Properties predicted by machine learning for possibly hypothetical materials (not first-principles results)

Sb6O(201) surface [P4_2/mnm, #136] by ML-r²SCAN → surface energy γ 0.2 J m-2
I4/mcm Ta2B(101) on P213 ZrOS(100) by ML-r2SCAN+rVV10 with HSE06 band edges (remark: this method failed a lab check) → Ec − EF at the interface 0.8 eV
Ni3Al2Si3 [Pmmn] by ML-r²SCAN → heat of formation -0.5 eV per atom
tetragonal TmOI (001)/monoclinic TaON (100) heterostructure by ML-r2SCAN+rVV10 with HSE06 band edges (remark: 4f levels left out) → VBM of TmOI relative to TaON 1.0 eV
amorphous SiO2/HfO2 gate stack with 50% Pb–50% Sn oxide dipole layer by ML-r²SCAN (remark: a learned potential made the glass; this method failed a lab check; the HfO2 is largely crystalline) → ΔVt -0.52 V
CrPdLiO4 [P2_1, #4] by ML-r2SCAN+U and HSE06 → static k value 11
mullite-type Bi2Al4O9 (100)/tetragonal CuGaS2 (101) heterostructure by ML-r2SCAN+rVV10 with HSE06 band edges → VBM of Bi2Al4O9 relative to CuGaS2 -1.4 eV
In0.625Al0.0625Ga0.3125As/MgS0.375Se0.625 on Zn0.625Cd0.375Se(001) by ML-HSE06+SOC (remark: this method failed a lab check) → VBM of In0.625Al0.0625Ga0.3125As relative to MgS0.375Se0.625 2.0 eV
1L-α-In2Se3 (tetrahedral In down) contacted by Sn (100) by ML-r2SCAN+rVV10 with HSE06 band edges (remark: this method failed a lab check) → Ec − EF at the interface 0.3 eV
Cs3BP2 [P2_1/c, #14], B antisite on the P site by ML-DD-RSH-CAM (remark: further charges may be stable) → (+1/0) donor level above the valence band 0.8 eV
W12O32N [Amm2, #38] by ML-r²SCAN → predicted bandgap energy 0.0 eV
WPd7 [P-6m2], Pd and W on each other's sites, charge: 0 by ML-r²SCAN → formation energy of a pair of neighbouring anti-site defects 0.3 eV
K2TcF6 [P-3m1] by ML-r²SCAN → incompressibility 34 GPa
V2K2O5(111) surface [Pbam, #55] by ML-BEEF-vdW, on RPBE's structures → E_ads of CH3 (BEEF-vdW) 0.6 eV
WIr on a GaAs (110) substrate by ML-r²SCAN → interfacial energy 1.3 J m-2
Ba12Po3WO24 [P4/m, #83] by ML-r2SCAN+U (remark: without LO-TO splitting) → top zone-centre optical mode 728 1/cm
PtSb2InO6 [P2, #3] by ML-r2SCAN+U → predicted bandgap energy 0.4 eV
CdMg2SiTe2S2 [Cm, #8] by ML-HSE (remark: without LO-TO splitting) → top zone-centre optical mode 440 1/cm
V2TaRbO8 [P2/c, #13], at 300 K by ML-r²SCAN → monoisotopic lattice thermal conductivity 1.5 W/m·K
IrSi on an InAs (110) substrate by ML-r²SCAN → interfacial energy 1.3 J m-2
V3C(0001) surface [R-3m, #166] by ML-GGA-PBEsol → surface energy γ 2.9 J m-2
glassy 88.3HfO2·8.9Y2O3·2.8Al2O3 by ML-r2SCAN+rVV10 (remark: a learned potential made the glass) → density 8.6 g cm⁻³
SnAlTi6(221) surface [Pm-3, #200] by ML-GGA-PBEsol → electron work function 3.8 eV
CuRh2Ca3(102) surface [Pnma, #62] by ML-r²SCAN → electron work function 2.8 eV